Within ML-r2SCAN+rVV10, strontium gallium tin sulfide (Sr<sub>2</sub>GaSnS<sub>5</sub>) [Cmc2<sub>1</sub>, #36] is found to have a maximum plasma energy ħω_p of 2.32 eV. gallium yttrium germanide (Ga<sub>3</sub>YGe<sub>4</sub>) [P4/mmm, #123] was studied in ML-r²SCAN, where its interband imaginary permittivity ε″ at 3 eV equals 14.7. Within ML-r²SCAN, intermetallic La<sub>2</sub>NiRhMg<sub>4</sub> [Amm2, #38] is found to have a single-crystal elastic constant C12 of 58 GPa. Si5C4O [C2/m] was studied in ML-r²SCAN, where its single-crystal elastic constant C12 equals 100 GPa.